P-4m2 CdZnTe2(100) [zincblende (110)] on Pbam Bi2Al4O9(100), fit 2 by ML-r²SCAN+rVV10 (remark: this method failed a lab check) => interface separation energy 0.4 J/m²
Pm-3m SrMg(100) on Pm-3m PbTiO3(100), fit 3 by ML-r²SCAN+rVV10 (remark: this method failed a lab check) => interface separation energy 2.6 J/m²
P6/mmm YCo5(10-10) on Fm-3m Ag(111) by ML-r²SCAN+rVV10 (remark: this method failed a lab check) => interface separation energy 2.7 J/m²
CaAg (001)/InGaZnO4 (11-20) interface by ML-r²SCAN+rVV10 (remark: this method failed a lab check) => interface separation energy 2.1 J/m²
CuAlS2 (110)/Bi2TeO5 (100) interface by ML-r²SCAN+rVV10 (remark: this method failed a lab check) => interface separation energy 0.7 J/m²
P-6m2 MoC(11-20) on Pm-3m ScPt3(111) by ML-r²SCAN+rVV10 (remark: this method failed a lab check) => interface separation energy 4.3 J/m²
Re (10-10)/PbZrO3 (001) interface by ML-r²SCAN+rVV10 (remark: this method failed a lab check) => interface separation energy 2.1 J/m²
Th3N4 (0001)/CuInS2 (110) interface by ML-r²SCAN+rVV10 (remark: this method failed a lab check) => interface separation energy 1.1 J/m²
Ba3In2O6 (001)/MoSe2 (0001) interface by ML-r²SCAN+rVV10 (remark: this method failed a lab check) => interface separation energy 0.4 J/m²
AlTi4N3 (0001)/V2O5 (001) interface by ML-r²SCAN+rVV10 (remark: this method failed a lab check) => interface separation energy 4.9 J/m²
I4/mcm Hf2Si(101) on I4/m Ba2CaWO6(112), fit 3 by ML-r²SCAN+rVV10 (remark: this method failed a lab check) => interface separation energy 2.2 J/m²
Dy2O3 (110)/hexagonal MoTe2 (0001) interface by ML-r²SCAN+rVV10 (remark: this method failed a lab check) => interface separation energy 0.4 J/m²
P63/m Nb3Se4(10-10) on P21/m HfS3(001) by ML-r²SCAN+rVV10 (remark: this method failed a lab check) => interface separation energy 0.9 J/m²
InBi (001)/AlGaN2 (100) [wurtzite (11-20)] interface by ML-r²SCAN+rVV10 (remark: this method failed a lab check) => interface separation energy 0.6 J/m²
TaNi3 (001)/TaSi2 (0001) interface, coincidence cell 3 by ML-r²SCAN+rVV10 (remark: this method failed a lab check) => interface separation energy 4.9 J/m²
NaI (110)/Fe3Si (110) interface by ML-r²SCAN+rVV10 (remark: this method failed a lab check) => interface separation energy 0.8 J/m²
Im-3m Na(110) on Pm-3m RbCaF3(100) by ML-r²SCAN+rVV10 (remark: this method failed a lab check) => interface separation energy 0.4 J/m²
Li2O (111)/Si (100) interface, coincidence cell 2 by ML-r²SCAN+rVV10 (remark: this method failed a lab check) => interface separation energy 0.8 J/m²
HfB12 (110)/SrTiO3 (100) interface by ML-r²SCAN+rVV10 (remark: this method failed a lab check) => interface separation energy 2.4 J/m²
Na (100)/LiH (100) interface, coincidence cell 2 by ML-r²SCAN+rVV10 (remark: this method failed a lab check) => interface separation energy 0.1 J/m²
SrS (100)/CoPt (001) interface by ML-r²SCAN+rVV10 (remark: this method failed a lab check) => interface separation energy 1.4 J/m²
Pd2Si (10-10)/tetragonal PbTiO3 (100) interface by ML-r²SCAN+rVV10 (remark: this method failed a lab check) => interface separation energy 1.4 J/m²
HoS (100)/Mo3Al2C (100) interface by ML-r²SCAN+rVV10 (remark: this method failed a lab check) => interface separation energy 2.3 J/m²
Au (100)/ZnGa2O4 (100) interface, coincidence cell 2 by ML-r²SCAN+rVV10 (remark: this method failed a lab check) => interface separation energy 1.1 J/m²